1. Bi2 Mn1 S6 Sn1 [Pca21]: ML-DFT (r2SCAN) high-frequency dielectric constant ε∞ (r2SCAN) 9.6